Estimates, from a fitted model

For each compound: ML-estimated band gap [eV]; ML-estimated Debye temperature [K]
Tl3AsSe1.8O1.2: 1.4, 115
Ag6SnWS8: 1.6, 165
MoLu3BO9: 3.4, 374
Mo0.97W0.03Te2: 0.9, 204
In0.2Rh0.8O1.96: 0.68, 469
CsSnCl1.74Br1.26: 2.3, 152
As0.16Ga0.15O0.84Zn0.85: 2.2, 391
Cu2ZrRb2S4: 2.3, 251
In2SC: 1.5, 306
Sr1.7Ca0.3CdTeO6: 3.9, 402
Na2Hg3Se3.95O0.05: 1.5, 144
Rb2ZrCl3.92F0.08Br2: 3.8, 158
TaNaS2: 1.3, 356
Ag2SrSi0.97Ge0.03S4: 2.1, 233
In2Fe0.9Cs0.1Se4: 1.3, 189
HgSbS3: 1.9, 170
TlInS1.95Se0.05: 2.4, 178
InTa2Cs3Se11: 1.6, 137
Na0.96K0.04F: 10.9, 477
CdI0.75Cl1.25: 4.5, 152
TmKCs2Cl6: 6.9, 174
Ca0.6Sn0.4S: 1.9, 304
SnCdLi2Te4: 1.1, 169
DyO2: 5.0, 419